Estimates, from a fitted model

compound | ML-estimated formation enthalpy [eV/atom]
KBrO<sub>2</sub>F<sub>2</sub>, -1.1
AlH<sub>3</sub>N<sub>2</sub>, -0.64
Ag<sub>3</sub>SbSe<sub>3</sub>, -0.18
KS<sub>5</sub>Yb<sub>3</sub>, -2.1
Zr2In, -0.39
Co2As2Te7, -0.16
AlCd, 0.04
Mo<sub>0.35</sub>W<sub>0.65</sub>Te<sub>2</sub>, -0.19
Lu<sub>2</sub>Te<sub>3</sub>, -1.5
WReRbO<sub>7</sub>, -2.0
Rh2NbSi, -0.75
Sm4Bi3 [I-43d], -1.0
Ni<sub>4</sub>Sn<sub>7</sub>Mo<sub>4</sub> [I4/mmm], -0.14
NiCd<sub>2</sub>, -0.06
CrGd, 0.01
Pr<sub>2</sub>Ce<sub>2</sub>O<sub>2</sub>, -2.1